Estimated by a model fitted to DFT

ML-predicted r2SCAN+rVV10 run on TmOI(001) with an IrO2(110) overlayer (remark: this method failed a lab check: work of separation) finished: ideal work of separation (W_sep) = 0.44 J/m²
ML-predicted r2SCAN+rVV10 run on Ga(010) on top of Nb2O5(110) (B-type pentoxide structure) (remark: this method failed a lab check: a work of adhesion's change between two substrates) finished: separation work = 0.89 J/m²
ML-predicted r2SCAN+rVV10 run on I4/mcm TiSb2(101) on Fm-3m Al(100) finished: ideal work of separation (W_sep) = 1.69 J/m²
ML-predicted r2SCAN+rVV10 run on OsSi(100) with an Au(100) overlayer (remark: this method failed a lab check: work of separation) finished: ideal work of separation (W_sep) = 2.88 J/m²
ML-predicted r2SCAN+rVV10 run on ThNiSn(100) with an AgInO2(01-12) overlayer finished: ideal work of separation (W_sep) = 1.84 J/m²
ML-predicted r2SCAN+rVV10 run on ZnRh2O4(100) with a ZnFe2O4(100) overlayer finished: ideal work of separation (W_sep) = 5.34 J/m²
ML-predicted r2SCAN+rVV10 run on ZnSe(110) with a NbP(101) overlayer (remark: this method failed a lab check: work of separation) finished: ideal work of separation (W_sep) = 1.07 J/m²
ML-predicted r2SCAN+rVV10 run on PdSi(101) with an YB6(110) overlayer finished: ideal work of separation (W_sep) = 2.35 J/m²